Estimated by a model fitted to DFT

hexagonal GaN, Sr substituting for Ga adjacent to Zn occupying one Ga site; surrogate HSE06; binding energy of the -1 complex 0.42 eV
α-quartz SiO2, one F atom in an interstitial position next to As substituting for O; estimated HSE06; binding energy (positive if they attract) (Fermi level at the conduction band's bottom) -0.42 eV
InGaZnO4 (P2/m), nearest-neighbor pair of P replacing a Zn atom and K on the Ga site, an ordered alloy; surrogate HSE06 (remark: shallow levels aren't counted); transition level above valence band (+2/+1) 0.5 eV
monoclinic HfO2, Ti on Hf's site next to interstitial Be; surrogate HSE06 (remark: shallow levels aren't counted); +1/0 thermodynamic level (from VBM) 4.53 eV
LiTaO3 (R3c), Br_int [+1], rhombohedral; ML-HSE06; migration enthalpy 1.21 eV
4H-SiC (P63mc), substitutional sulfur on the carbon sublattice paired with titanium replacing a carbon atom; estimated HSE06 (remark: shallow levels aren't counted); (0/-1) level measured from the valence band maximum 3.07 eV
zinc-blende GaAs, first-neighbour pair formed by a single Sn atom replacing Ga and a single Li interstitial; surrogate HSE06; fixed-charge binding energy (q = 0) -0.05 eV
Si (Fd-3m), Ga_i carrying total charge +3, diamond-cubic; ML-predicted HSE06; kinetic barrier to long-range diffusion 1.2 eV
zircon, ZrSiO4, N_i(+1); surrogate r2SCAN; rate-limiting migration barrier 2.01 eV
β-Ga2O3, first-neighbour pair formed by a single C interstitial and the Cd_Ga substitutional defect; ML-predicted HSE06 (remark: shallow levels aren't counted); thermodynamic charge transition level (+2/+1) from the valence band 0.33 eV
zinc-blende InP, Ga substituting for P paired with the As_P substitutional defect at nearest-neighbour distance; estimated HSE06; complex binding energy for total charge 0 0.23 eV
2H-WS2 (P63/mmc), V_S defect in the first coordination shell of the Re_W substitutional defect; ML-predicted HSE06 (remark: shallow levels aren't counted); energy of the +1/0 transition above the valence band top 0.22 eV